# A fitted model's guesses

[ML-r²SCAN+rVV10 with HSE06 band edges] Fm-3m KI(100) on Ima2 Ca2Ga2O5(110): valence offset (film less substrate) = -0.35 eV